Surrogate-model predictions for materials that may not exist (not first-principles results)

Q: What does ML-DFT-r2SCAN give for Rh4YIn5 (space group P4/mmm)?
A: The interband imaginary permittivity ε″ at 2 eV is 14.0.

Task: estimate the ML-DFT-r2SCAN result for BaAg3Zn2 (space group P6/mmm).
Answer: interband imaginary permittivity ε″ at 2 eV 10.1